Compound & Space group & Functional & Result \\
\hline
CrAl₃O₆ & P321 & ML-r²SCAN+U & F_vib including zero-point energy at 298 K 78 meV atom⁻¹ \\
Cu3MgRh2O6 & C2/m & ML-r²SCAN & minimum lattice thermal conductivity 1.27 W/m-K \\
Li₂ZnN₁₂ & P-1 & ML-r²SCAN with spin–orbit coupling & band gap Eg including spin-orbit coupling (r2SCAN) 3.67 eV \\
SnRbCr₂ & Pna2₁ & ML-r²SCAN & magnitude of the spin polarisation P at the Fermi energy 0.9 % \\
HgCu₂CaSn₂O₆ & P4/mmm & ML-HSE & estimated band-gap energy (incl. SOC) 0.64 eV \\
P₁₄H₁₀Ag₂N₂O₉ & Immm & ML-r²SCAN+rVV10 shifted to the HSE06 gap & constringence 19.7 \\
In₂ZnRhBa & P4/nmm & ML-r²SCAN & σ_abs/V for a small spherical nanoparticle in water at λ = 400–700 nm 23.6 μm²/μm³ \\
Li₃La₁₀Sb₄ & I4/mmm & ML-r²SCAN & minimum reflectance of the dip 36.0 % \\